# ML estimates for possibly hypothetical materials (not first-principles results)

Zn2GdAsO6 (space group C2/c)
functional: ML-r2SCAN
elastic stiffness C11: 233 GPa